Learned estimates of DFT results for possibly hypothetical materials (not first-principles results)

formula, space group, functional, optical birefringence
orthorhombic BaBeGeO4, No. 33, ML-HSE06, 0.022
triclinic C14H12N2O8, No. 2, ML-r2SCAN and r2SCAN+rVV10, 0.362
cubic ZnMnFe4O8, No. 216, ML-HSE06, 0.000
orthorhombic K3Na3Pt2F14, No. 61, ML-r2SCAN, 0.008
tetragonal Li2InSiS4, No. 121, ML-r2SCAN, 0.059
hexagonal LuPa7Cr2O22, No. 188, ML-HSE06, 0.039
monoclinic Mn2VPO6, No. 14, ML-r2SCAN+U and HSE06, 0.060
Ba2SrO3, C2/c, ML-r2SCAN, 0.009